Within ML-r2SCAN with HSE06 band edges, Mo on Y's site in Y2Mo4S15 (P21/c) (in the growth that favours it most) (remark: further charges may be stable) is found to have a defect formation enthalpy with the Fermi energy at midgap of 1.6 eV.
Within ML-HSE06, P_N in C28H16Cu2FeN12 (P-1, #2) (remark: further charges may be stable) is found to have a trap level Et − Ev (+1/0) of 0.2 eV.
cubic LaAlO3(110)/cubic BaO(100) was studied in ML-r2SCAN+rVV10 with HSE06 band edges, where its valence band discontinuity ΔEv (positive if higher in LaAlO3) equals -1.9 eV.
Within ML-r2SCAN+rVV10 with HSE06 band edges, Te on Sb's site in GaSb (F-43m) (remark: further charges may be stable) is found to have a trap level Et − Ev (+1/0) of 0.8 eV.
a Pb(001)/MoN(0001) stack was studied in ML-r2SCAN+rVV10 (remark: this method failed a lab check), where its reversible work per unit area to separate the interface into two free surfaces equals 1.3 J/m^2.
Y16Mn3Fe21Si8 (Pca2_1, #29) was studied in ML-r2SCAN, where its plasma energy ħω_p equals 1.3 eV.
A dilute Re impurity in face-centered cubic gold was studied in ML-r2SCAN, where its enthalpy of dissolution of the solute from its elemental form equals 2.1 eV.
Within ML-r2SCAN, the (11-20) surface plane of Na3VO4 (sodium orthovanadate) (P6_3mc, #186) is found to have a valence band maximum below the vacuum level of 5.1 eV.
amorphous Mg69Se31 oxynitride with 7% N was studied in ML-r2SCAN (remark: a learned potential made the glass), where its estimated electronic gap counting tail states equals 3.2 eV.
Within ML-r2SCAN, a-Si0.62Al0.34Hf0.04O0.596N0.823 (remark: a learned potential made the glass) is found to have a total dielectric constant (electronic + ionic) of 9.
Within ML-r2SCAN, Ti2Pt (I4_1/amd, #141) is found to have a G of 72 GPa.
Within ML-r2SCAN and HSE06, β-lanthanum pentaborate is found to have an electronic contribution to the dielectric constant of 2.8.
Within ML-r2SCAN, a neutral Zr vacancy in Hf7ZrO16 (P1) (Zr-rich) is found to have an E_form of 15.8 eV.
Within ML-r2SCAN, the a-ZrO2/Ca3Nb interface (remark: a learned potential made the glass) is found to have an unrelaxed work of adhesion of 3.5 J/m^2.
Within ML-r2SCAN+rVV10, amorphous 64.9SiO2–18.9P2O5–16.2B2O3 (mol%) (remark: a learned potential made the glass) is found to have a formation energy per atom of -2.7 eV/atom.
Within ML-r2SCAN, the (001) surface plane of TiTeO3 (Pnma, #62) is found to have a surface energy of 0.2 J/m^2.